Rough figures, taken from calculations and perturbed at random

Mg on the Hf site next to Zr on the Hf site in polar orthorhombic HfO2 was studied in approximate HSE06, where its 0/-2 level relative to the VBM equals 1.56 eV.

Ta occupying one Zr site adjacent to the Si_Zr substitutional defect in monoclinic ZrO2 was studied in approximate HSE06 (remark: some electrons of Si_Zr–Ta_Zr(-2) may be the host's own), where its energy of the -1/-2 transition above the valence band top equals 4.7 eV.

Zr at an Al site paired with a vacancy on the Al site in wurtzite AlN was studied in approximate HSE06 (remark: v_Al can rearrange into a lower defect), where its binding energy with pair and constituents neutral equals 4.45 eV.

B in place of one N atom next to interstitial H in hexagonal BN was studied in approximate HSE06, where its binding energy (positive if they attract) (Fermi level at the conduction band's bottom) equals -0.09 eV.

An extra Ni atom between lattice sites and substitutional Zn on the Si site on neighbouring sites in Si-I was studied in approximate HSE06, where its binding energy when E_F lies at mid-gap equals 0.69 eV.

The C_S-N_S complex in 2H-WS2 was studied in approximate HSE06, where its binding energy (positive if they attract) (between neutral defects) equals -0.29 eV.

Within approximate HSE06, a single Si atom replacing C with Sc at a site normally held by Si as its nearest neighbour in 4H-SiC (remark: Sc_Si–Si_C(+4) may not be converged) is found to have a binding energy (positive if they attract) (Sc_Si(0) + Si_C(+1) + 3 h⁺ → Sc_Si–Si_C(+4)) of 2.85 eV.

An empty N lattice site paired with the Ge-on-Ga substitution at nearest-neighbour distance in wurtzite GaN [P63mc] was studied in approximate HSE06, where its binding energy (positive if they attract) (Fermi level at the conduction band's bottom) equals 1.65 eV.